Approximate values from a learned model for materials that may not exist.

We ran ML-r²SCAN on rhombohedral erbium nickel boride (ErNi12B6) (R-3m, No. 166) and found that its states at the Fermi level is 0.474 per eV per atom. When triclinic Ca2LaGa5SnRh5 (P1, No. 1) is calculated with ML-r²SCAN, the states at the Fermi level is 0.449 per eV per atom. We ran ML-r²SCAN on tetragonal Er4Al15V12AgGe15 (P4/m, No. 83) and found that its states at the Fermi level is 0.311 per eV per atom. When Y2Zn6CuIr2 (I4/mmm) is calculated with ML-r²SCAN, the states at the Fermi level is 0.440 per eV per atom. When Li4CaSiNiIr (R3m) is calculated with ML-r²SCAN, the states at the Fermi level is 0.419 per eV per atom. When tetragonal Mg3GeNi2 (P4/mmm, No. 123) is calculated with ML-r²SCAN, the states at the Fermi level is 0.401 per eV per atom. We ran ML-r²SCAN on tetragonal Ba-La-Ca compound Ba4LaCa4 (I4/mmm, No. 139) and found that its states at the Fermi level is 1.05 per eV per atom. When tetragonal gadolinium rhodium boride (GdRh4B4) (I41/acd, No. 142) is calculated with ML-r²SCAN, the states at the Fermi level is 0.406 per eV per atom. When hexagonal hafnium zinc carbide (Hf4ZnC3) (P63/mmc, No. 194) is calculated with ML-r²SCAN, the states at the Fermi level is 0.249 per eV per atom. When orthorhombic Al-Rh-Bi compound AlRhBi3 (Cmmm, No. 65) is calculated with ML-r2SCAN+rVV10, the states at the Fermi level is 0.369 per eV per atom. When tetragonal La-Au-Al compound La2Au5Al2 (P4/mmm, No. 123) is calculated with ML-r²SCAN, the states at the Fermi level is 0.447 per eV per atom. We ran ML-r²SCAN on tetragonal Nb-Co-Ir compound Nb2Co2Ir (P4/mbm, No. 127) and found that its states at the Fermi level is 0.491 per eV per atom. When Sr8Ge3AsTe3 (R-3m) is calculated with ML-r2SCAN+rVV10, the states at the Fermi level is 0.329 per eV per atom. When tetragonal platinum gold arsenide (Pt5Au4As) (P4/mmm, No. 123) is calculated with ML-r²SCAN, the states at the Fermi level is 0.453 per eV per atom. We ran ML-r2SCAN+rVV10 on triclinic Ag2AlSSe4 (P1, No. 1) and found that its states at the Fermi level is 0.473 per eV per atom. When tetragonal La3NIn5 (P42/mnm, No. 136) is calculated with ML-r²SCAN, the states at the Fermi level is 0.463 per eV per atom.